Estimated by a model fitted to DFT

Formula; Method; Remark; Result
PrH2(110) (Fm-3m) grown on V3Si(110) (Pm-3n); ML-r2SCAN+rVV10; -; work of interfacial separation 2.68 J/m2
La2TiO5(100) (Pnma) grown on CaF2(110) (Fm-3m); ML-r2SCAN+rVV10; -; work of interfacial separation 1.3 J/m2
Cu2SiSe3(010) (Cc) grown on CaBr2(010) (Pnnm); ML-r2SCAN+rVV10; -; work of interfacial separation 0.32 J/m2
WSi2(101) (I4/mmm) grown on Tc(10-10) (P6_3/mmc); ML-r2SCAN+rVV10; -; work of interfacial separation 4.93 J/m2
AuSn4(010) (Ccce) grown on Ba2SnO4(001) (I4/mmm); ML-r2SCAN+rVV10; this method failed a lab check: work of separation; work of interfacial separation 0.59 J/m2
Pd2B(010) (Pnnm) grown on CuGaS2(101) (I-42d); ML-r2SCAN+rVV10; this method failed a lab check: work of separation; work of interfacial separation 1.72 J/m2
CuAl2(110) (I4/mcm) grown on SnO2(101) (P4_2/mnm); ML-r2SCAN+rVV10; this method failed a lab check: work of separation; work of interfacial separation 3.57 J/m2
VIr3(111) (Pm-3m) grown on LaRh2(111) (Fd-3m); ML-r2SCAN+rVV10; -; work of interfacial separation 3.66 J/m2
CuAu(101) on In2O3(11−20) (corundum structure); ML-r2SCAN+rVV10; this method failed a lab check: a work of adhesion's change between two substrates; work of separation (WoS) 1.19 J/m2
Pb2O3(10-1) (P2_1/c) grown on KCuO2(010) (Cmcm); ML-r2SCAN+rVV10; -; work of interfacial separation 0.4 J/m2
LaMg2(111) (Fd-3m) grown on Sc3InN(111) (Pm-3m); ML-r2SCAN+rVV10; -; work of interfacial separation 2.3 J/m2
HfN(100) (Fm-3m) grown on ZrAl3(001) (I4/mmm); ML-r2SCAN+rVV10; -; work of interfacial separation 2.23 J/m2